{"formula": "Sr₃Ga₅BiO₁₂", "sg": "Fdd2", "xc": "ML-r²SCAN", "hole eff. mass [m_0]": 6.8}
{"formula": "a-Al₂O₃ with a crystalline PtMoC₂ overlayer, with 2 interfacial O atoms per nm²", "xc": "ML-r²SCAN", "remark": "a learned potential made the glass", "W_sep (unrelaxed) [J/m^2]": 2.12}
{"formula": "Cu3Au(111) on Ni2B(101) (CuAl2 structure)", "xc": "ML-r²SCAN+rVV10", "remark": "this method failed a lab check", "separation work [J/m^2]": 3.45}
{"formula": "K₃Ce₂MgSe₄S₂", "sg": "R3", "xc": "ML-r²SCAN+rVV10", "formation energy per atom [eV/atom]": -1.83}
{"formula": "CaFe₈TaSi₄", "sg": "I4/mcm", "case": "(0 0 1) face", "xc": "ML-r²SCAN", "surface formation energy [J/m^2]": 1.87}
{"formula": "Th₃Ni₁₃B₂", "sg": "P6/mmm", "xc": "ML-r²SCAN", "estimated bandgap [eV]": 0.00}
{"formula": "RbC₂N₇Po₆", "sg": "P1̄", "xc": "ML-r²SCAN", "static dielectric constant ε_0": 21.7}
{"formula": "interface of β-In₀.₂₅Al₀.₇₅GaO₃ with β-In₀.₅Al₁.₅O₃ grown on β-Al₀.₂₅In₀.₂₅Ga₁.₅O₃(2̄01)", "xc": "an ML model of a dielectric-dependent hybrid with spin–orbit coupling", "remark": "this method failed a lab check", "VBM of β-Al₀.₇₅In₀.₂₅GaO₃ relative to β-Al₁.₅In₀.₅O₃ [eV]": 0.14}
{"formula": "CaTi₉S₁₆", "sg": "Pc", "case": "(0 0 1) face", "xc": "ML-r²SCAN", "N adsorption energy (r2SCAN) [eV]": 0.43}
{"formula": "Cs₄PdSe₂At₂", "sg": "Cmmm", "case": "(1 3 0) face", "xc": "ML-r²SCAN+rVV10", "surface formation energy [J/m^2]": 0.28}
{"formula": "barium tetratitanate (BaTi₄O₉)", "sg": "Pmmn", "case": "H in an interstitial position (Hᵢ)", "xc": "an ML model of the study of a defect (r²SCAN, against HSE06's band edges)", "remark": "further charges may be stable", "defect formation energy (DFE) with E_F at the center of the band gap, under defect-favoring growth conditions [eV]": -0.15}
{"formula": "Li₂Cr₂Si₃O₁₀·2H₂O", "sg": "Fdd2", "xc": "ML-r²SCAN", "bulk elastic modulus [GPa]": 82}
{"formula": "potassium sulfate (001) on top of copper gallium sulfide (101)", "xc": "ML-r²SCAN+rVV10 with HSE06 band edges", "VBM of K₂SO₄ relative to CuGaS₂ [eV]": -2.46}
{"formula": "Hf-La-Al-Zr-O glass (cation ratio Hf:La:Al:Zr = 34:31:26:9)", "xc": "ML-r²SCAN+rVV10", "remark": "a learned potential made the glass", "formation energy [eV/atom]": -3.64}
{"formula": "Li4Hf3Ti2Ge4", "sg": "Cmmm", "xc": "ML-r²SCAN", "formation energy per atom [eV/atom]": -0.51}
{"formula": "SrZr on amorphous HfO2", "xc": "ML-r²SCAN", "remark": "a learned potential made the glass", "W_sep (unrelaxed) [J/m^2]": 2.73}
{"formula": "MgCdSe2", "sg": "P-4m2", "case": "In on Cd's site, in the growth that favours it most", "xc": "ML-r²SCAN+rVV10 with HSE06 band edges", "remark": "further charges may be stable", "defect formation energy E^f for a mid-gap Fermi level [eV]": -0.32}
{"formula": "Ta₄In₂SiS₁₁", "sg": "R3̄m", "xc": "ML-r²SCAN", "formation energy per atom [eV/atom]": -0.95}
{"formula": "interface of Ga₀.₆₂₅Al₀.₃₇₅Sb with In₀.₀₆₂₅Al₀.₂₅Ga₀.₆₈₇₅As₀.₃₇₅Sb₀.₆₂₅ grown on AlSb(001)", "xc": "ML-HSE06 with spin–orbit coupling", "remark": "this method failed a lab check", "VBM of Al₀.₃₇₅Ga₀.₆₂₅Sb relative to In₀.₀₆₂₅Al₀.₂₅Ga₀.₆₈₇₅As₀.₃₇₅Sb₀.₆₂₅ [eV]": -0.02}
{"formula": "Li₆V₂OF₁₁", "sg": "R3", "xc": "ML-r²SCAN+U", "remark": "without LO-TO splitting", "highest Γ-point phonon frequency [cm⁻¹]": 702}
{"formula": "Cd2SiO4", "sg": "I-42m", "case": "(110) surface, from the bulk band edges", "xc": "ML-r²SCAN+rVV10", "ionization potential (IP) [eV]": 7.54}
{"formula": "Y₂TiC₂", "sg": "P3̄m1", "case": "(011̄3) face", "xc": "ML-r²SCAN+D4", "surface formation energy [J/m^2]": 1.28}
{"formula": "KEuS₂", "sg": "R3̄m", "case": "Eu and K on each other's sites, charge: 0", "xc": "ML-r²SCAN+rVV10", "formation energy of a pair of neighbouring anti-site defects [eV]": 0.71}
{"formula": "interface of Ba₀.₅Ca₀.₅Hf₀.₂₅Sn₀.₇₅O₃ with calcium hafnate grown on NaTa₀.₇₅Nb₀.₂₅O₃(001)", "xc": "an ML model of a dielectric-dependent hybrid with spin–orbit coupling", "remark": "this method failed a lab check", "VBM of Ba₀.₅Ca₀.₅Hf₀.₂₅Sn₀.₇₅O₃ relative to CaHfO₃ [eV]": -0.40}